Note: every value here is a machine-learned estimate of the named method's result; none was calculated or measured. Some random noise has been added.

When a complex of one Hf atom adsorbed on the sheet and an added Zn atom on top of the layer at nearest-neighbour separation in monolayer WSe2 is treated with estimated HSE06, the pair binding energy (energy of the isolated neutral defects minus that of the neutral pair) is 0.56 eV.
Within estimated HSE06, the binding energy (energy released when two neutral defects form a neutral pair) for HfO2 (Pca21) with a vacant Hf site sitting right next to Cd occupying one Hf site comes to about 0.4 eV.
If you need the pair stabilization energy (energy saved by combining two neutral defects into a neutral complex) for the nearest-neighbour pair of the Sn-on-Ga substitution and a single Mn interstitial in wurtzite GaN, estimated HSE06 gives about 0.98 eV.
The predicted pairing energy (isolated neutral defects minus neutral pair, positive if bound) for ZrO2 with substitutional C on the O site sitting right next to one Sc atom in an interstitial position, using estimated HSE06, is 4.71 eV.
[estimated HSE06] The defect-pair binding energy (all species neutral, positive for attraction) for a pair of adjacent defects in anatase TiO2 comprising the Mn_Ti substitutional defect and Hf substituting for Ti is 0.3 eV.
Q: What is the estimated HSE06 association energy (energy released on pairing, with all species neutral) for interstitial Ta immediately neighbouring Cd at a site normally held by Sn in rutile SnO2? A: 5.1 eV.
The short answer is that the estimated HSE06 pair binding energy (neutral charge states, negative if unbound) for a pair of adjacent defects in cubic BN comprising a single Nb atom replacing B and a single W atom replacing B is 1.0 eV.
Within estimated HSE06, the pair binding energy (energy of the isolated neutral defects minus that of the neutral pair) for one Ni atom in an interstitial position in the first coordination shell of one Sn atom in place of a host Si atom in hafnon, HfSiO4 comes to about 1.2 eV.
Estimated HSE06 puts the neutral-pair binding energy for the Fe-on-Y substitution directly beside the Si_O substitutional defect in bixbyite Y2O3 at about 2.82 eV.
Property: defect-pair binding energy; system: a complex of one Mg atom in place of a host Be atom and a single W interstitial at nearest-neighbour separation in BeO (remark: all defects neutral); estimated HSE06 value: 0.5 eV.
With estimated HSE06, the pair binding energy for monoclinic ZrO2 containing the As-on-O substitution and the Sc-on-Zr substitution as nearest neighbours (remark: all defects neutral) is about 1.3 eV.
The estimated HSE06 result for the binding energy (cost of moving the two defects far apart, all species neutral) of a complex of a single Zn interstitial and a single Si atom replacing S at nearest-neighbour separation in bulk 2H-WS2 is 2.04 eV.
Q: What is the estimated HSE06 pair stabilization energy (energy saved by combining two neutral defects into a neutral complex) for a pair of adjacent defects in WS2 (P63/mmc) comprising one Cr atom in an interstitial position and Ti substituting for W? A: 2.06 eV.
The table lists the estimated HSE06 neutral-pair binding energy (positive when the pair is more stable than its separate neutral parts) for the product of an extra vanadium atom between lattice sites falling into the V_Cu defect in cuprite Cu2O as 2.5 eV.
Our estimated HSE06 estimate of the neutral-pair binding energy (positive when the pair is more stable than its separate neutral parts) for bixbyite Y2O3 with one Au atom in place of a host Y atom sitting right next to Cu occupying one Y site is 0.51 eV.
For the first-neighbour pair formed by a single Pd interstitial and the Pt_i defect in GaSb, the neutral complex binding energy at the estimated HSE06 level of theory is 0.9 eV.
In the estimated HSE06 description of the Te-on-S substitution next to As at a site normally held by W in bulk 2H-WS2, the pairing energy (isolated neutral defects minus neutral pair, positive if bound) is 0.2 eV.
